| crystal | symmetry | method | result |
|---|---|---|---|
| KAuF₄ | P1 | ML-r2SCAN meta-GGA | vib. free energy (298 K) -7 meV atom⁻¹ |
| Sr₂YSc₁₅MnAu₂ | P4/mmm | ML-r2SCAN meta-GGA | absorption cross section per unit volume of a small sphere in water from 700 to 1350 nm 6.12 μm²/μm³ |
| LaOBr | P4/nmm | ML-r2SCAN+rVV10 shifted to the HSE06 gap | refractive index in the long-wavelength limit 2.03 |
| Zr₂Tl₂N | P3̄m1 | ML-r2SCAN meta-GGA | minimum unscreened ħω_p over polarizations 2.86 eV |